Al3Hg2Bi3S5 [P1, triclinic] was studied in ML-G0W0 with spin-orbit coupling, where its predicted band gap equals 0.77 eV.
LaMnCo3SO10 [P2_1/c, monoclinic] was studied in ML-GW (G₀W₀@r2SCAN), where its predicted band gap equals 2.43 eV.
LiCoS2 [P-3m1] was studied in ML-hybrid DFT (HSE06), where its predicted band gap equals 2.04 eV.
Within ML-DD-r2SCANH with spin-orbit coupling, Sr2P7Cl [P2_13, cubic] is found to have a predicted band gap of 3.32 eV.
AgY3Sb2Te2 [P-4m2] was studied in ML-GW (G₀W₀@HSE06), where its predicted band gap equals 0.69 eV.
NbSi8Mo3 [P3_221, trigonal] was studied in ML-hybrid DFT (HSE06), where its predicted band gap equals 0.00 eV.
TiAuSe3 [Pnma, orthorhombic] was studied in ML-hybrid DFT (HSE06), where its predicted band gap equals 0.00 eV.
Within ML-hybrid DFT (HSE06), UGeS3 [Cc, monoclinic] is found to have a predicted band gap of 1.81 eV.